Pb2(LaO3)Cl in P321, trigonal, point defect V_Cl / ML-hybrid DFT (HSE06) (remark: further charges may be stable) / donor ionization energy (1+/0) 0.66 eV